Wherever a method is named below, the value is a machine-learned estimate of what it would give, not a calculation or measurement. Some random noise has been added.

The ML-r2SCAN meta-GGA value of the segregation energy (best interface site versus semiconductor bulk, negative values favour pile-up) for an interface between Sc3In and Si(110) containing the S_i defect (remark: an idealized interface) is -4.7 eV.
For the interfacial dopant segregation energy for P at a site normally held by Si at the boundary between Si(110) and a film of RuO2 (remark: an idealized interface), the ML-r2SCAN meta-GGA value is about -0.48 eV.
For substitutional Al on the Si site at the interface that Si(110) forms with VN (rock salt) (remark: an idealized interface), the dopant segregation energy (best interface site relative to the semiconductor interior, negative if the interface is preferred) expected from ML-r2SCAN meta-GGA is -2.45 eV.
For the Au(111)/MnP-structured PdSi(111) interface after the addition of F at 7.5 atoms per nm² (remark: not checked against measurements), the ML-r2SCAN meta-GGA interfacial work of separation (both surfaces relaxed, impurity retained by the one that binds it more strongly) is 0.15 J/m2.
Within the ML-HSE06 hybrid DFT approximation, the sequential binding energy (energy with which the preformed neutral cluster holds one further neutral interstitial) for the defect in diamond cubic Si (Fd-3m) made by adding interstitial vanadium to a monovacancy with four S substituted in its first shell takes the value about 0.2 eV.
The predicted binding energy of the complex for neutral defects (isolated defects minus complex) for a nearest-neighbor Bi_{Se}–Pt_{Zn} pair in ZnSe, using ML-HSE06 hybrid DFT, is about 2.5 eV.
In the ML-HSE06 hybrid DFT description of the complex formed by Cu incorporated on the Si sublattice and Co incorporated on the Ge sublattice in zinc blende Si0.5Ge0.5 (an ordered alloy), the pairing energy for neutral pair from neutral constituents (energy cost of separating the pair) is 0.38 eV.
Checked the ML-HSE06 hybrid DFT complex binding energy (neutral pair from neutral constituents, energy cost of separating the pair) for the O–N complex (O(i)–N(Ge)) in diamond-cubic Ge (Fd-3m) and got 0.95 eV.
Within ML-HSE06 hybrid DFT, the total neutral-cluster binding energy for a dopant-vacancy complex of composition C2BiV in Ge comes to 2.24 eV.
In ML-HSE06 hybrid DFT, the neutral-interstitial binding energy associated with an interstitial H atom held at the vacancy-dopant cluster Be3V in diamond cubic Si is 3.0 eV.
The interfacial segregation energy that ML-r2SCAN meta-GGA assigns to the As_Si substitutional defect at the buried interface of ScAl3-covered Si(110) (remark: an idealized interface) is -0.78 eV.
For reference, the ML-HSE06 hybrid DFT binding energy of the complex for neutral defects (positive if bound) for a manganese–lanthanum defect pair (Mn_i–La_Ge) in zinc blende GeSi (ordered alloy phase) is about 2.0 eV.
ML-HSE06 hybrid DFT puts the total binding energy (energy released on assembling the neutral cluster from isolated neutral defects) for the Sn2Bi2V cluster in Si at 4.8 eV.
